Estimates for ideal, clean interfaces

Calculations on Fm-3m BaF2(111) on R-3m Ge4As2Te7(0001) with ML-r2SCAN+rVV10 yield a work of separation of 0.29 J/m². Calculations on R-3c NaNO3(0001) on R-3c InF3(0001) with ML-r2SCAN+rVV10 yield a work of separation of 0.4 J/m². With ML-r2SCAN+rVV10, we obtain for Y4C5 (100) [Pbam]/Pt (100) [Fm-3m] a work of separation of 3.28 J/m². Calculations on Y2BiO2 (001) [I4/mmm]/HfSiS (001) [P4/nmm] with ML-r2SCAN+rVV10 yield a work of separation of 1.78 J/m². With ML-r2SCAN+rVV10, we obtain for Fm-3m Pb(111) on P63/mmc MoSe2(0001) (remark: this method failed a lab check: work of separation) a work of separation of 0.47 J/m². With ML-r2SCAN+rVV10, we obtain for LiTl (100) [Pm-3m]/TiN (100) [Fm-3m] a work of separation of 1.26 J/m². With ML-r2SCAN+rVV10, we obtain for Cr (110) [Im-3m]/KGa3 (112) [I-4m2] (remark: this method failed a lab check: work of separation) a work of separation of 2.27 J/m². Calculations on Li (110) in contact with WO2 (111) with ML-r2SCAN+rVV10 (remark: this method has passed no lab check, and failed one on pairs that react) yield a work of separation of 1.9 J/m². Calculations on Pd3Sn (100) [Pm-3m]/Zr (0001) [P63/mmc] with ML-r2SCAN+rVV10 yield a work of separation of 4.94 J/m². With ML-r2SCAN+rVV10, we obtain for WC (10-10) [P-6m2]/YbSi2 (11-21) [P6/mmm] a work of separation of 3.04 J/m². With ML-r2SCAN+rVV10, we obtain for Li(110) on ZrO2(111) (baddeleyite structure) (remark: this method failed a lab check: a work of adhesion's change between two substrates) a work of separation of 1.18 J/m². With ML-r2SCAN+rVV10, we obtain for Fe3Al2Si4 (010) [Cmcm]/CdZnTe2 (112) [P-4m2] [zincblende (110)] (remark: this method failed a lab check: work of separation) a work of separation of 1.33 J/m². With ML-r2SCAN+rVV10, we obtain for Pd4S (001) [P-421c]/Si3Ge (110) [P-4m2] [diamond structure (100)] (remark: this method failed a lab check: work of separation) a work of separation of 3.96 J/m². Calculations on I4/mcm Ir3Si(110) on C2/m As2Te3(100) with ML-r2SCAN+rVV10 (remark: this method failed a lab check: work of separation) yield a work of separation of 2.86 J/m². Calculations on Pm-3m YZn(100) on P63/mmc Sr(10-10) with ML-r2SCAN+rVV10 yield a work of separation of 1.59 J/m². Calculations on P21/m TaSe3(10-1) on I41/amd YVO4(100) with ML-r2SCAN+rVV10 (remark: this method failed a lab check: work of separation) yield a work of separation of 0.27 J/m². With ML-r2SCAN+rVV10, we obtain for Sr (001) in contact with WSi2 (001) (remark: this method has passed no lab check, and failed one on pairs that react) a work of separation of 2.16 J/m². With ML-r2SCAN+rVV10, we obtain for Im-3m Cs(111) on Pm-3m Ni3Si(111) a work of separation of 1 J/m². Calculations on Sc3InN (110) [Pm-3m]/NaMgF3 (001) [Pnma] with ML-r2SCAN+rVV10 (remark: this method failed a lab check: work of separation) yield a work of separation of 0.97 J/m². Calculations on LuMg (110) [Pm-3m]/AlInN2 (100) [Pmc21] [wurtzite (11-20)] with ML-r2SCAN+rVV10 (remark: this method failed a lab check: work of separation) yield a work of separation of 2.82 J/m². Calculations on LiPd (0001) [P-6m2]/PrHg (111) [Pm-3m] with ML-r2SCAN+rVV10 yield a work of separation of 2.48 J/m². With ML-r2SCAN+rVV10, we obtain for WSi2 (101) [I4/mmm]/ZrN (100) [Fm-3m] a work of separation of 2.41 J/m². With ML-r2SCAN+rVV10, we obtain for Sc3InN (100) [Pm-3m]/SnO2 (100) [P42/mnm] (remark: this method failed a lab check: work of separation) a work of separation of 4.8 J/m². With ML-r2SCAN+rVV10, we obtain for BeSe (100) [F-43m]/SiO2 (001) [P41212] a work of separation of 2.93 J/m².